Surrogate-model predictions for materials that may not exist (not calculations).

When tetragonal lithium silver arsenide Li9Ag3As4 (I-42m, tetragonal) is calculated with ML-r²SCAN+rVV10, the hole mass is 0.34 m_e. We ran ML-r2SCAN on BaInTaO5 (C2/c) and found that its isotope-pure κph at T = 300 K, averaged over directions (BTE, r2SCAN) is 3.4 W/(m K).